These calculated values have been blurred a little, so none is exact

{"formula": "bixbyite In2O3", "sg": "Ia-3", "case": "C_{O}-Zn_{In} complex", "xc": "approximate HSE06", "remark": "C_O–Zn_In(+5) may not be converged", "transition level ε(+5/+3) measured from the VBM [eV]": 1.79}
{"formula": "4H-SiC", "sg": "P63mc", "case": "B on Si's site next to interstitial F", "xc": "approximate HSE06", "remark": "B_Si–F_i can rearrange into a lower defect", "E_bind (positive if bound) for neutral pair from neutral constituents [eV]": 3.47}
{"formula": "monoclinic HfO2", "sg": "P21/c", "case": "N_{O}-Sr_{Hf} complex", "xc": "approximate HSE06", "remark": "N_O–Sr_Hf(0) has rearranged away from the named sites; the host may rearrange around N_O–Sr_Hf(0)", "E_bind (positive if bound) for (N_{O}-Sr_{Hf})^0 from N_{O}^+2 + Sr_{Hf}^-2 [eV]": 1.34}
{"formula": "LaAlO3", "sg": "R-3c", "case": "Au migration by the interstitial mechanism, rhombohedral, charge +3", "xc": "approximate HSE06", "E_mig for 3D diffusion [eV]": 3.56}